| formula | space group | method | bulk modulus B0 [GPa] |
|---|---|---|---|
| HfN7Sc6 | R-3, no. 148 | ML-DFT-r2SCAN | 224 |
| AcSe2Y | I4/mmm, no. 139 | ML-DFT-r2SCAN | 72 |
| NNb12Zr2 | P4mm, no. 99 | ML-DFT-r2SCAN | 168 |
| AgCu2La2 | Cmmm, no. 65 | ML-DFT-r2SCAN | 60 |
| Ag7Ca2Ni3Zn7 | Amm2, no. 38 | ML-DFT-PBEsol | 96 |
| BrClSSc2 | P2, no. 3 | ML-DFT-r2SCAN | 24.4 |
| BaO8Ru2 | I-4, no. 82 | ML-DFT-r2SCAN | 23.8 |
| Cs3GeTe3 | C2/c | ML-r2SCAN+rVV10 | 14.8 |
| InTe2Zr6 | P-3m1, no. 164 | ML-r2SCAN+rVV10 | 104 |
| AlNi14Si | P4/mmm, no. 123 | ML-DFT-r2SCAN | 215 |
| RbPt4Ga | Cmmm | ML-DFT-r2SCAN | 122 |
| LaY5Al3 | P63/mcm | ML-DFT-r2SCAN | 54 |
| AuCrTe2 | R-3m | ML-DFT-r2SCAN | 56 |
| C6H8N2O6 | P-1, no. 2 | ML-r2SCAN+rVV10 | 21.9 |
| Ti2V4C5 | P2/m | ML-DFT-r2SCAN | 249 |
| Ba3Mn4S24SrZr8 | Pc, no. 7 | ML-DFT-r2SCAN | 53 |